compound	symmetry	method	Debye temperature from the mean phonon frequency [K]
Ac2Ag2TeSeO2	#160	ML-r²SCAN	295
Y2MgMoO6	#14	ML-r²SCAN	669
ZnCuHf2O6	#65	ML-r²SCAN	636
Cd3Te2S	#9	ML-r2SCAN+rVV10	239
BeO	#216	ML-r²SCAN	1216
TiVP	#62	ML-r²SCAN	558
LiBa2YSe4	#11	ML-r2SCAN+rVV10	265
MnBi2P6S12	#143	ML-r2SCAN+rVV10	464
Na2Ta2As3PO16	C2/m	ML-r²SCAN	800
GaTaN2	#187	ML-r²SCAN	709
Ba4CaF10	#87	ML-r²SCAN	367
Si3Bi4Se5S2	#2	ML-r2SCAN+rVV10	330
Rh2CuGe	#225	ML-r²SCAN	333
Hf3PdO8	#166	ML-r2SCAN+U+rVV10	716
CaNPO6	P-31c	ML-r²SCAN	1046
Rb2Li14Zr3O14	#71	ML-r²SCAN	739
Nd3BiO7	Amm2	ML-r²SCAN	565
Y3MnAlS7	#173	ML-r²SCAN	411
KZnAu3(CN)6	#149	ML-r²SCAN	912
Li6NiB4O10	#225	ML-r²SCAN	1046
La3Ge4	P42/mnm	ML-r²SCAN	222
Zr2MoPd4Sb4	#121	ML-r²SCAN	288
Sr3MgSi2S8	#15	ML-r²SCAN	439
Be2Zn3Sn5As5N5	#59	ML-r²SCAN	543
CdGaCrO4	#74	ML-r2SCAN+U	702
Gd2Dy3S5Cl5	#4	ML-r2SCAN+rVV10	333
La4As3Rh3O18	#23	ML-r²SCAN	704
CoTi4(PO4)6	#2	ML-r2SCAN+U	969
Na2Fe(PO4)F	Pbcn	ML-r2SCAN+U	739
Ra2AlNbO6	#6	ML-r²SCAN	626
Sr2SiS4	#62	ML-r2SCAN+rVV10	426
Ba3Pd2Bi4	#12	ML-r²SCAN	149